Cs2SnCl6(111) [Fm-3m]/KDyS2(10-14) [R-3m] heterojunction by ML-r2SCAN+rVV10 with HSE06 band edges (remark: 4f levels left out) -> band offset VBM(Cs2SnCl6) − VBM(KDyS2) -2.84 eV
yttrium iridium zinc silicide Y2Ir4ZnSi3 [P-4m2], (114) surface plane by ML-r²SCAN -> surface energy per unit area 1.71 J m⁻²
Ir(111) bonded to MgWO4(−111) by ML-r2SCAN+rVV10 with HSE06 band edges -> φ_Bn 1.30 eV
CuAl2O2(GeO4) [C2/c] by ML-r²SCAN -> electron effective mass 17.7 mₑ